Compound  Space group  Functional  Result
Sc$_{3}$As$_{2}$  R$\bar{3}$m, No. 166  ML-r2SCAN+rVV10  resistivity times mean free path 30.9 ×10⁻¹⁶ Ω m²
Tl$_{3}$Tb  Cmcm, No. 63  ML-r2SCAN  plasmonic quality −ε1/ε2 at 633 nm 0.79
K3RbAl16In4Te24S8  R3m, No. 160  ML-r2SCAN  hole mass (in the ab plane) 1.16 m_e
ZnBaGeAs  I4/mmm, No. 139  ML-r2SCAN+rVV10  interband ε2 (1.5 eV) 6.6